Al2Zr3 (P4/mbm, no. 127) by ML-DFT-r2SCAN → hydrostatic bulk modulus 110 GPa
Ru7Ta6 (P-1, no. 2) by ML-DFT-r2SCAN → hydrostatic bulk modulus 266 GPa
Ca3Ni2Zn4 (P-42m) by ML-DFT-r2SCAN → hydrostatic bulk modulus 51 GPa
TmRuGa3 (Pm-3m) by ML-DFT-r2SCAN → hydrostatic bulk modulus 126 GPa
AuPd5Cu2Nb15Mg (P4/mmm, no. 123) by ML-DFT-r2SCAN → hydrostatic bulk modulus 174 GPa
Ge2Ni3Ga3 (Pm, no. 6) by ML-DFT-r2SCAN → hydrostatic bulk modulus 125 GPa
Ni3O5 (P-1, no. 2) by ML-r²SCAN+U → hydrostatic bulk modulus 150 GPa
Sn2AlRh3 (P-62m, no. 189) by ML-DFT-r2SCAN → hydrostatic bulk modulus 155 GPa
Na2BH6 (Fm-3m, no. 225) by ML-DFT-r2SCAN → hydrostatic bulk modulus 20 GPa
Ag2SF (Imma) by ML-DFT-r2SCAN → hydrostatic bulk modulus 70 GPa
SrHfSe3 (strontium hafnium selenide) (P-1, no. 2) by ML-r²SCAN+rVV10 → hydrostatic bulk modulus 40 GPa
HfSc3O (Cm, no. 8) by ML-DFT-r2SCAN → hydrostatic bulk modulus 94 GPa
GaAuZn3S5 (P1, no. 1) by ML-DFT-r2SCAN → hydrostatic bulk modulus 74 GPa
NiBiON (P4/nmm, no. 129) by ML-DFT-r2SCAN → hydrostatic bulk modulus 93 GPa
MnPd3S4 (P42/m) by ML-DFT-r2SCAN → hydrostatic bulk modulus 89 GPa
ZrNd3O (Cm, no. 8) by ML-DFT-r2SCAN → hydrostatic bulk modulus 59 GPa